Crystal, Space group, Functional, Resistivity at 300 K [μΩ cm]
HgCoIn5, P4/mmm, ML-DFT-r2SCAN, 20.9